ML-estimated enthalpy of formation (Rb0.29Na0.71O1.87 (I4/mmm, no. 139)): -0.97 eV atom⁻¹

ML-estimated enthalpy of formation (YCsO2): -2.96 eV atom⁻¹

ML-estimated enthalpy of formation (Ga2Mn): -0.14 eV atom⁻¹

ML-estimated enthalpy of formation (TiH2O3): -2.14 eV atom⁻¹

ML-estimated enthalpy of formation (Cs2Se): -1.29 eV atom⁻¹

ML-estimated enthalpy of formation (Pd3Zn): -0.37 eV atom⁻¹

ML-estimated enthalpy of formation (AlCuNi): -0.50 eV atom⁻¹

ML-estimated enthalpy of formation (CoB2): 0.07 eV atom⁻¹

ML-estimated enthalpy of formation (AgH): 0.21 eV atom⁻¹